Estimates, from a fitted model

Columns: ML-estimated forbidden gap [eV]; ML-estimated Debye temperature [K]; ML-estimated volume per atom V₀ [Å³/atom]
BaSr$_2$WO$_6$ | 3.7, 325, 15.4
NdZn$_{0.25}$Ba$_{0.75}$AsO | 1.4, 271, 23
RbV$_4$Na$_{11}$O$_{16}$ | 3.6, 398, 14.2
BaLi2SiSe4 | 3.2, 232, 25
TlInS$_{1.95}$O$_{0.05}$ | 2.4, 172, 25
In$_{0.1287}$Ga$_{0.23}$Al$_{0.64}$C$_{0.0013}$N | 4.2, 709, 11.3
K2BaGeSe4 | 2.8, 183, 31
YAg(CoO$_3$)$_2$ | 0.61, 433, 10.5
K$_3$Li$_4$B$_7$O$_{14}$ | 6.7, 453, 11.3
CsLi2SbS6 | 2.4, 216, 25
Cs$_2$AgBi$_{0.07}$Sb$_{0.93}$Br$_6$ | 2.1, 140, 36
CuH$_4$Br$_2$O$_2$ | 2.6, 223, 13.8
Ba$_5$Ca$_4$S$_3$O$_{18}$ | 5.5, 409, 14.3
Rb0.4Li1.6GeO3 | 5.5, 458, 12.3
Sc$_{0.2}$Ga$_{0.8}$N | 3.6, 584, 11.9
In$_{0.9}$V$_{0.1}$N | 1.3, 393, 14.9
CsPbBr$_{0.61}$Cl$_{2.39}$ | 2.8, 142, 35
Li$_{0.56}$Cu$_{1.44}$ZnSnS$_4$ | 1.7, 308, 20
Yb$_6$Cd$_2$B$_8$Se$_3$O$_{20}$ | 3.1, 383, 12.4
WSe1.96S0.04 [P63/mmc] | 1.6, 233, 20
AgNdCu2S4 | 1.3, 253, 19.2
Eu0.99Ba0.01GdCuS3 | 1.8, 266, 22
KSbCdSe$_3$ | 1.7, 155, 30
LiAuCl$_4$ | 2.3, 149, 24